Values estimated by a neural network for known or invented materials

Task: estimate the ML-r2SCAN+rVV10 result for the (21-30) surface of AcMg2 [P6/mmm].
Answer: work function 3.22 eV